Surrogate-model predictions

At the surrogate HSE06 level, Se on O's site next to a vacancy of Hf in monoclinic HfO2 [P21/c] (remark: shallow levels aren't counted) shows a ε(-2/-4) referenced to the valence band edge of 3.46 eV. At the ML-estimated HSE06 level, the 1NN complex of a single Mn interstitial with a vacancy on the Si sublattice in 4H-SiC shows a stabilization energy of the pair in v_Si(-1) + Mn_i(+1) → v_Si–Mn_i(0) of 4.55 eV. At the ML-r2SCAN level, Ta_i carrying total charge +3 in Al2O3 (θ-phase) shows a migration barrier of 1.7 eV. At the estimated r2SCAN level, the +2 state of the Te_O–V_O complex in hexagonal La2O3 shows a migration barrier of 2.27 eV. According to surrogate HSE06, the B_In-F_i pair in zinc-blende InP [F-43m] (remark: shallow levels aren't counted) has a +1/0 thermodynamic level (from VBM) of 0.48 eV. At the estimated HSE06 level, the Bi_Si substitutional defect paired with the Al_Si substitutional defect at nearest-neighbour distance in Si-I shows a binding energy (positive if they attract) (Al_Si(-1) + Bi_Si(+1) → Al_Si–Bi_Si(0)) of 0.67 eV. At the ML-estimated HSE06 level, a complex of calcium replacing a boron atom and cadmium on the boron site in zinc-blende BAs shows a pair binding energy at total charge +1 of 0.57 eV. According to estimated HSE06, the Cl-on-As substitution adjacent to O occupying one As site in zinc-blende GaAs [F-43m] (remark: shallow levels aren't counted) has a (0/-1) level measured from the valence band maximum of 1.31 eV. According to estimated r2SCAN, S interstitial, q = -2 in InGaZnO4 (ordered crystalline) has a migration barrier of 1.15 eV. At the surrogate HSE06 level, the nearest-neighbour pair of a single Mg atom replacing Si and a single Na interstitial in α-quartz SiO2 shows a binding energy of the 0 complex of 1.67 eV. According to ML-predicted HSE06, a single Cr interstitial as a nearest neighbour of the K_Hf substitutional defect in HfZrO4 [Pc] (an ordered alloy) has a binding energy for E_F pinned at the conduction band's bottom of -0.35 eV. At the ML-predicted HSE06 level, the F_C-Mg_C pair in diamond (C) shows a binding energy at E_F = the valence band's top of 3.78 eV.